# ML estimates for known or invented materials (not calculations)

ML-r2SCAN with HSE06 band edges gives interstitial P in Ca2ZnAsP (space group P21/m) (remark: further charges may be stable) a transition level above valence band (0/-1) of 0.3 eV.
ML-r2SCAN predicts that Ag$_{2}$ZnSnS$_{4}$ (space group I$\bar{4}$) (temperature: 300) has a mean lattice thermal conductivity with one isotope of each element at 300 K by the Boltzmann equation in r2SCAN of 0.8 W/(m K).